# Estimates from a network trained on simulations

When Mo₄N₃H [P6₃/mmc, No. 194] is calculated with ML-r²SCAN, the estimated band-gap energy is 0.00 eV.

We ran ML-r2SCAN+rVV10 on Al₄GeAs₂Se [I4̄2m, No. 121] and found that its estimated band-gap energy is 1.33 eV.